Estimated by a model fitted to DFT

ML-predicted r2SCAN+rVV10 gives P6/mmm NbB2(0001) on P4mm PbTiO3(100) (remark: this method failed a lab check: work of separation) a work of separation of 2.9 J/m².
ML-predicted r2SCAN+rVV10 predicts that body-centered tetragonal In(110) grown on tetragonal BaZrN2(001) (remark: this method failed a lab check: work of separation) has a work of separation of 0.8 J/m².
ML-predicted r2SCAN+rVV10 gives tetragonal InBi(001) grown on bcc V(110) a work of separation of 1.96 J/m².
ML-predicted r2SCAN+rVV10 predicts that orthorhombic TiSi(210) grown on rock-salt TbTe(100) has a work of separation of 1.19 J/m².
ML-predicted r2SCAN+rVV10 gives cubic LaH2(111) grown on body-centered tetragonal In(001) a work of separation of 1.37 J/m².
ML-predicted r2SCAN+rVV10 gives cubic V3Si(110) grown on zinc-blende BeTe(110) (remark: this method failed a lab check: work of separation) a work of separation of 2.3 J/m².
ML-predicted r2SCAN+rVV10 predicts that Au(001) on WC-ended W2C(110) (ζ-Fe2N structure) (remark: this method has passed no lab check, and failed one on pairs that react) has a work of separation of 3.06 J/m².
ML-predicted r2SCAN+rVV10 predicts that I4/mmm In(001) on P41212 Ti5Si4(101) has a work of separation of 2.15 J/m².
ML-predicted r2SCAN+rVV10 gives cubic LaNi2(100) grown on hexagonal InN(0001)A (remark: this method failed a lab check: work of separation) a work of separation of 3.18 J/m².
ML-predicted r2SCAN+rVV10 gives fcc Al(100) grown on wurtzite CuI(10-10) (remark: this method failed a lab check: work of separation) a work of separation of 0.8 J/m².
ML-predicted r2SCAN+rVV10 predicts that hexagonal CuScO2(11-22) grown on orthorhombic AlInN2(100) [wurtzite (11-20)] has a work of separation of 2.49 J/m².
ML-predicted r2SCAN+rVV10 gives tetragonal MoO2(101) grown on orthorhombic ZrSi(001) a work of separation of 3.01 J/m².
ML-predicted r2SCAN+rVV10 predicts that D03 LaMg3(100) grown on cubic LuS(100) has a work of separation of 1.36 J/m².
ML-predicted r2SCAN+rVV10 predicts that cubic Fe(100) grown on cubic CdS(100) (remark: this method failed a lab check: work of separation) has a work of separation of 1.94 J/m².
ML-predicted r2SCAN+rVV10 predicts that hexagonal Ru7B3(0001) grown on hexagonal Ho(0001) has a work of separation of 4.77 J/m².
ML-predicted r2SCAN+rVV10 gives orthorhombic OsP2(010) grown on monoclinic ZrS3(001) a work of separation of 0.45 J/m².
ML-predicted r2SCAN+rVV10 predicts that cubic YIr2(111) grown on tetragonal CdAs2(100) (remark: this method failed a lab check: work of separation) has a work of separation of 2.96 J/m².
ML-predicted r2SCAN+rVV10 gives C40 NbGe2(0001) grown on rhombohedral MgTiO3(01-12) (remark: this method failed a lab check: work of separation) a work of separation of 1.29 J/m².
ML-predicted r2SCAN+rVV10 gives hexagonal Tc(10-10) grown on orthorhombic InS(010) (remark: this method failed a lab check: work of separation) a work of separation of 2.94 J/m².
ML-predicted r2SCAN+rVV10 gives tetragonal HfH2(112) grown on SiC(110) [F-43m] (remark: this method failed a lab check: work of separation) a work of separation of 2.54 J/m².
ML-predicted r2SCAN+rVV10 gives antifluorite K2Te(110) grown on orthorhombic Bi2S3(100) a work of separation of 0.36 J/m².
ML-predicted r2SCAN+rVV10 predicts that Pm-3m KMgF3(100) on C2/c SrGa4O7(100) has a work of separation of 1.05 J/m².
ML-predicted r2SCAN+rVV10 gives cubic TiIr3(100) grown on trigonal PtSe2(0001) a work of separation of 2.21 J/m².
ML-predicted r2SCAN+rVV10 gives F-43m AlP(111)B on F-43m BN(110) a work of separation of 0.32 J/m².